Machine-learning estimates, not calculations

{"compound": "Hf5Te4(110) (I4/m)/Pd2B(101) (Pnnm)", "method": "ML-r2SCAN+rVV10", "work of separation [J/m²]": 1.89}